Wherever a method is named below, the value is a machine-learned estimate of what it would give, not a calculation or measurement. Some random noise has been added.

With estimated HSE06, the binding energy (neutral pair relative to its separate neutral parts, positive if bound) for the S_i defect as a nearest neighbour of Ag at an interstitial site in SiGe is 1.20 eV.
The entry for the interface between TiN(001) and N-ended TaN(10-12) (tungsten carbide structure) containing a sheet density of 2.3e14 Mn atoms per cm² (remark: not checked against measurements) records the estimated r2SCAN impurity-modified work of separation as about 0.84 J/m2.
Turning to an interface holding 5.8 Cl atoms per square nanometre between Ni(111) and matlockite-type LaOBr(001) (remark: not checked against measurements), the estimated r2SCAN film-substrate work of separation (including relaxation, with the impurity remaining on the surface where it is more stable) amounts to about 0.08 J/m².
Estimated HSE06 complex binding energy (sum of the two neutral formation energies minus that of the neutral pair) for the C-on-O substitution next to interstitial S in polar orthorhombic HfO2: 2.95 eV.
Within the estimated r2SCAN approximation, the relaxed separation energy per unit area for the Na(110)/TaN-ended TaN(0001) (ε-TaN structure) boundary decorated with 0.75 ML of F (remark: not checked against measurements) takes the value 1.20 J/m².
Estimated r2SCAN puts the dopant segregation energy (positive if the dopant prefers the semiconductor interior to every interface site) for substitutional Sn on the Si site at the interface of Si(111) with an overlayer of NbGe2 (remark: an idealized interface) at -0.4 eV.
Within the estimated r2SCAN approximation, the relaxed film-substrate work of separation for the Sb(0001)/Nb-ended aluminium diboride-type NbB2(0001) interface with S at a dose of 7.4e14 cm^-2 (remark: not checked against measurements) takes the value about 0.1 J/m2.
Estimated film-substrate work of separation (including relaxation, with the impurity remaining on the surface where it is more stable) for litharge-type SnO(001) covered first with Cl at 1.33 monolayer coverage and then with Na(110) (remark: this method failed a lab check: a work of adhesion's change between two substrates) (estimated r2SCAN+rVV10): 0.4 J/m2.
Q: What is the estimated HSE06 pair stabilization energy (energy saved by combining two neutral defects into a neutral complex) for one Fe atom in an interstitial position directly beside P substituting for O in MgO? A: 5.9 eV.
Estimated HSE06 predicts the binding energy (cost of moving the two defects far apart, all species neutral) for a defect pair in bulk 2H-WS2 with a single Te atom replacing S next to one P atom in place of a host W atom to be 0.2 eV.
The estimated HSE06 prediction for the neutral binding energy (referenced to the two isolated neutral defects, positive if pairing is favoured) of Pt at an interstitial site in the first coordination shell of Sb at a site normally held by Si in SiGe, ordered as zinc blende (the real alloy is random) is 0.4 eV.
Method: estimated r2SCAN; property: best-site segregation energy (interface minus semiconductor interior); structure: Ru at an interstitial site at the buried interface of ZrC (rock salt)-covered Si(110) (remark: an idealized interface); value: -2.9 eV.
The entry for NiAl(110) on orthorhombic perovskite-type LaScO3(100) with a sheet density of 7.7e14 S atoms per cm² between them (remark: this method failed a lab check: a work of adhesion's change between two substrates) records the estimated r2SCAN+rVV10 relaxed film-substrate work of separation as 0.9 J/m².
Estimated separation energy per unit area (after relaxation, impurity kept on the side that minimizes the energy) for Pt3Sn(111) deposited over 1/4 ML of H on Pd-ended delafossite-type PdCoO2(0001) (remark: this method has passed no lab check, and failed one on pairs that react) (estimated r2SCAN+rVV10): 3.8 J/m2.
